Surrogate-model predictions

Q: What does surrogate DFT-HSE06 give for a pair made of a sodium atom occupying a silicon lattice site and a titanium atom occupying a hafnium lattice site in zircon-type hafnium(IV) silicate?
A: The binding energy for neutral pair from neutral constituents (energy released on pairing) is 1.06 eV.

Q: What does ML-DFT-HSE06 give for Al on Ga's site next to interstitial Zn in InGaZnO4 in P2/m (an ordered alloy)?
A: The binding energy for Al_Ga^0 + Zn_i^+2 → (Al_Ga–Zn_i)^+2 (energy released on pairing) is 0.16 eV.

Task: estimate the estimated DFT-HSE06 result for a pair made of a zinc atom occupying a hafnium lattice site and interstitial oxygen in monoclinic HfZrO4 (hafnium zirconate) in Pc, No. 7 (ordered mixed crystal) (remark: shallow levels aren't counted).
Answer: (−2/−4) level relative to the valence band maximum 2.62 eV

Q: What does ML-estimated DFT-HSE06 give for a pair made of a carbon atom occupying a nitrogen lattice site and a fluorine interstitial in GaN (gallium mononitride)?
A: The binding energy for C_N^+3 + F_i^+1 → (C_N–F_i)^+4 (energy released on pairing) is 3.24 eV.